According to an ML model of a dielectric-dependent hybrid + SOC, the Ba0.5Pb0.5TiO3/Ca0.5Pb0.5SnO3 heterojunction, pseudomorphic on KNbO3(001) (remark: this method failed a lab check) has a band offset CBM(Ca0.5Pb0.5SnO3) − CBM(Ba0.5Pb0.5TiO3) of 0.7 eV.
At the ML model of a learned potential level, a-As27Sb14Si8Se37Te14 shows a mass density ρ_m of 4.6 g/cm³.